Surrogate-model predictions

## Na(100) (Im-3m) on a TiGe2(111) (Fddd) substrate
ML-estimated r2SCAN+rVV10 results
work of separation: 1.02 J/m2

## TaSe3(001) (P2_1/m) on a PdGa(110) (P2_13) substrate
ML-estimated r2SCAN+rVV10 results
work of separation: 1.05 J/m2

## P4/mmm PdHg(110) on I4/mcm TlInTe2(110)
ML-estimated r2SCAN+rVV10 results
remark: this method failed a lab check: work of separation
work of separation: 1.04 J/m2

## HfRu(110) (Pm-3m) on a Ba2ZrO4(001) (I4/mmm) substrate
ML-estimated r2SCAN+rVV10 results
remark: this method failed a lab check: work of separation
work of separation: 1.14 J/m2

## Zr(0001)/BaO-terminated BaSnO3(001)
ML-estimated r2SCAN+rVV10 results
remark: this method failed a lab check: a work of adhesion's change between two substrates
work of separation: 1.56 J/m2

## Imma SiB3(010) on Fm-3m BaF2(110)
ML-estimated r2SCAN+rVV10 results
work of separation: 0.97 J/m2

## Sr3V2O8(0001) (R-3m) on a RbF(100) (Fm-3m) substrate
ML-estimated r2SCAN+rVV10 results
work of separation: 0.59 J/m2

## Zr(10-11) (P6_3/mmc) on a V3B2(110) (P4/mbm) substrate
ML-estimated r2SCAN+rVV10 results
work of separation: 4.94 J/m2